an ML model of the study of adsorption in HSE06+D4 (starting from r2SCAN's structures) predicts that Pt₂CoTe₂(010) (space group Ibam, orthorhombic) has a ΔE_ads of F (HSE06-D4) of 0.9 eV.
ML-DFT-r2SCAN predicts that Rh₃Ag (space group Pm3̄m, cubic) has a resistivity ρ at 300 K of 11 uOhm cm.
ML-DFT-HSE06 predicts that a-Ge₀.₁₁Si₀.₁₂Se₀.₇₇ (remark: a learned potential made the glass) has a predicted energy gap excluding band tails of 2.5 eV.
ML-DFT-HSE06 predicts that TaTl₃SeS₃ (space group R3m, rhombohedral) has a predicted VBM–CBM gap of 2.9 eV.
ML-DFT-r2SCAN predicts that IrNb₆As(100) (space group C2/m, monoclinic) has a surface formation energy of 2.2 J m-2.
ML-HSE06 on a learned potential's paths predicts that Cs migration by the vacancy mechanism in CsBi3S5 (space group Pnma) (charge: 2, path: the easiest) has a migration barrier of 0.9 eV.
ML-DFT-r2SCAN gives Ru3Os on amorphous HfSiO4 (remark: a learned potential made the glass) an unrelaxed W_sep of 1.1 J m-2.
an ML model of a dielectric-dependent hybrid with spin–orbit coupling predicts that Sr0.5Ca0.5Hf0.25Sn0.75O3/KTa0.75Nb0.25O3 on BaTiO3(001) (remark: this method failed a lab check) has a conduction band step from Sr₀.₅Ca₀.₅Hf₀.₂₅Sn₀.₇₅O₃ to KTa₀.₇₅Nb₀.₂₅O₃ of -1.5 eV.
ML-DFT-r2SCAN predicts that BeMg₂S₃(110) (space group Cmc2₁, orthorhombic) has a surface formation energy of 0.6 J m-2.
ML-r2SCAN+rVV10 with HSE06 band edges gives tetragonal Bi₂O₂Se(101) on a rhombohedral Bi₂GeTe₄(0001) substrate a valence band step from Bi₂GeTe₄ to Bi₂O₂Se of 0.2 eV.
ML-DFT-r2SCAN gives Zn₃U₂Si₄ (space group P2₁/c, monoclinic) a plasma energy of 1.8 eV.
ML-DFT-r2SCAN gives RhKRb₂F₆ (space group Fm3̄m, cubic) an average electron effective mass of 2.7 m₀.
ML-r2SCAN+rVV10 gives a-Hf₀.₄₉P₀.₁₃Te₀.₃₈ (remark: a learned potential made the glass) an energy of formation of -0.7 eV per atom.
ML-r2SCAN+D3 predicts that amorphous Si17Te10Se73 (remark: a learned potential made the glass) has a ΔE_f of -0.2 eV per atom.
ML-DFT-r2SCAN predicts that Bi₅Se₄(101̄7) (space group R3̄m, rhombohedral) has a work function φ of 4.2 eV.
ML-r2SCAN+rVV10 with HSE06 band edges gives a Pb_Bi center in Bi₂Se₃ (bismuth selenide) (space group Pnma, orthorhombic) (growth conditions giving the lowest defect formation energy) (remark: further charges may be stable) a formation energy ΔE_f with the Fermi level at the center of the bandgap of 0.3 eV.